Surrogate-model predictions

Compound	Symmetry	System	Theory	Remark	Result
monoclinic hafnium(IV) oxide	P2₁/c, No. 14	oxygen-site fluorine next to the nickel interstitial	ML-hybrid DFT (HSE06)	-	pair binding energy (n-type limit, EF = Ec, positive means attraction) 0.94 eV
4H-carborundum	-	carbon-site chlorine next to the potassium interstitial	ML-predicted hybrid DFT (HSE06)	shallow levels aren't counted	ε(+3/+2) − Ev 1.48 eV